Predictions of a model fitted to DFT for materials that may not exist (not first-principles results):

When Th3BiSb3 [R3c] is calculated with ML-r2SCAN+rVV10 and r2SCAN, the h⁺ polaron eff. mass is 0.51 m_e.
When Ba$_{2}$SrH$_{4}$Cl$_{2}$ [P1, no. 1] is calculated with ML-DFT (r2SCAN), the h⁺ polaron eff. mass is 3.05 m_e.
When HgP$_{2}$ [P4$_{1}$2$_{1}$2, no. 92] is calculated with ML-DFT (r2SCAN), the h⁺ polaron eff. mass is 0.49 m_e.
When Ca2MgCd2HgCl12 [C2/c] is calculated with ML-r2SCAN+rVV10 and r2SCAN, the h⁺ polaron eff. mass is 8.8 m_e.
When BaCdP$_{2}$ [P$\bar{6}$2m, no. 189] is calculated with ML-r2SCAN+rVV10 and r2SCAN, the h⁺ polaron eff. mass is 0.60 m_e.
We ran ML-r2SCAN+rVV10 and r2SCAN on CsDyS$_{2}$ [R$\bar{3}$m, no. 166] and found that its h⁺ polaron eff. mass is 1.44 m_e.
We ran ML-DFT (r2SCAN) on AlZnAgSe2S [Pc] and found that its h⁺ polaron eff. mass is 1.30 m_e.
We ran ML-DFT (r2SCAN) on K$_{6}$Cd$_{3}$RhO$_{8}$ [P1, no. 1] and found that its h⁺ polaron eff. mass is 10.2 m_e.